Estimates for ideal, clean interfaces

Formula & Theory & Remark & Work of separation (WoS) [J m⁻²] \\
\hline
Pm-3m PrHg(110) on C2/c YNbO4(010) & ML-predicted r²SCAN+rVV10 & this method failed a lab check: work of separation & 0.99 \\
tetragonal Fe2B(001) on a SiO2(001) (P41212) substrate & ML-predicted r²SCAN+rVV10 & this method failed a lab check: work of separation & 2.47 \\
orthorhombic LaOS(111) on an orthorhombic TlAgTe(100) substrate & ML-predicted r²SCAN+rVV10 & - & 0.62 \\
hexagonal ZrNi3(10-10) on a cubic RbI(100) substrate & ML-predicted r²SCAN+rVV10 & this method failed a lab check: work of separation & 0.72 \\
tetragonal ZnP2(001) on a tetragonal HgCdTe2(100) [zincblende (110)] substrate & ML-predicted r²SCAN+rVV10 & - & 0.37 \\
P6222 TaGe2(0001) on I4/mcm Mo5Ge3(110) & ML-predicted r²SCAN+rVV10 & - & 3.64 \\
cubic YP(100) on an orthorhombic Sr3P4(110) substrate & ML-predicted r²SCAN+rVV10 & this method failed a lab check: work of separation & 0.77 \\
hexagonal Co(10-10) on a monoclinic Ta2Se3(10-1) substrate & ML-predicted r²SCAN+rVV10 & - & 1.29 \\
monoclinic CoGe(001) on a bcc Li(100) substrate & ML-predicted r²SCAN+rVV10 & - & 2.44 \\
hexagonal Cr2AlC(0001) on a rhombohedral NaTlO2(10-14) substrate & ML-predicted r²SCAN+rVV10 & this method failed a lab check: work of separation & 3.84 \\
bcc Mo(111) on a rhombohedral KYS2(10-11) substrate & ML-predicted r²SCAN+rVV10 & this method failed a lab check: work of separation & 1.17 \\
trigonal Ta2C(0001) on a rhombohedral PrAlO3(11-20) substrate & ML-predicted r²SCAN+rVV10 & this method failed a lab check: work of separation & 2.43 \\
fcc Al(111) on a cubic Co2MnSi(211) substrate & ML-predicted r²SCAN+rVV10 & - & 3.36 \\
hexagonal Ru(10-11) on a rhombohedral ZnSnF6(11-20) substrate & ML-predicted r²SCAN+rVV10 & this method failed a lab check: work of separation & 1.12 \\
cubic KHgF3(110) on a cubic YNiBi(100) substrate & ML-predicted r²SCAN+rVV10 & - & 2.81 \\
orthorhombic Zr2Se(100) on a cubic MgAg(100) substrate & ML-predicted r²SCAN+rVV10 & - & 1.57 \\